Surrogate-model predictions

At the estimated HSE06 level, Sc substituting for Hf next to Te at an O site in monoclinic HfO2 (remark: shallow levels aren't counted) shows a +3/+1 level, VBM-referenced of 1.61 eV.